| Crystal | Symmetry | Theory | Hole eff. mass [m_0] |
|---|---|---|---|
| lanthanum sesquitelluride | P42/nmc | ML-r²SCAN+rVV10 | 0.60 |
| Bi3TePb3O12 | R-3 | ML-r2SCAN | 3.4 |
| GdZnNiSbO6 | Pm | ML-r2SCAN | 4.2 |
| Mg2CdSe3 | Fdd2 | ML-r2SCAN | 1.27 |